crystal  symmetry  functional  remark  result
Mo$_{2}$Te$_{3}$  C2/c  ML-r²SCAN+rVV10  -  formation enthalpy -0.18 eV atom⁻¹
amorphous Sr$_{0.6}$Sn$_{0.4}$O$_{1.4}$/Si interface  -  ML-r²SCAN with hybrid band edges  a learned potential made the glass; this method failed a lab check  conduction-edge offset (Sr$_{0.6}$Sn$_{0.4}$O$_{1.4}$ minus Si) 0.11 eV